Estimated by a model fitted to DFT

We ran estimated HSE06 on the first-neighbour pair formed by a single Li interstitial and a vacancy left by a missing Si atom in 4H-SiC in P63mc (remark: shallow levels aren't counted) and found that its +1/0 thermodynamic level (from VBM) is 0.22 eV.